Estimates, from a fitted model

For each compound: ML-estimated Debye temperature [kelvin]; ML-estimated bulk modulus B [GPa]; ML-estimated melting temperature [kelvin]; ML-estimated volume per atom [Å³]; ML-estimated highest phonon frequency [cm⁻¹]
LuCu0.5As2Cl0.5 = 240 82 1332 20.0 250
Zr7Ta3 = 160 105 1886 21.5 210
Ni0.05Co0.95 = 450 187 1661 11.14 280
Si0.98Ge0.02O2 = 580 41.4 1471 12.92 1200
Ni3LuB2 = 470 194 1836 11.05 630
Rh1.21Pd0.04S = 370 158 1495 15.43 400
Ni0.425Pd0.425V2Se4 = 250 82 1251 18.58 320
PbPd2Tl = 140 83 949 19.52 150